Predictions of a model fitted to DFT for possibly hypothetical materials (not simulated directly):

With ML-GW (G0W0 from r²SCAN), we obtain for RuAsSe [P21/c] a predicted band gap in the presence of spin-orbit coupling of 1.0 eV. Calculations on ordered ZrTlI0.25Cl0.75O2 [P31c] with ML-r²SCAN+rVV10 yield a predicted band gap in the presence of spin-orbit coupling of 2.1 eV. Calculations on Ca6NP2Br3 [C2/m] with ML-HSE06 yield a predicted band gap in the presence of spin-orbit coupling of 2.6 eV. Calculations on In3RhHf2 [Cm] with ML-r2SCAN yield a predicted band gap in the presence of spin-orbit coupling of 0.0 eV. With ML-HSE06, we obtain for Hg5H5N9O6 [P-1] a predicted band gap in the presence of spin-orbit coupling of 3.4 eV. With ML-HSE06, we obtain for YSF [Pnma] a predicted band gap in the presence of spin-orbit coupling of 4.0 eV. With ML-r2SCAN, we obtain for SnMgAs2 [P-4b2] a predicted band gap in the presence of spin-orbit coupling of 0.6 eV. With ML-HSE06+D3, we obtain for Ca3Sb2As4O12 [Cm] a predicted band gap in the presence of spin-orbit coupling of 4.0 eV.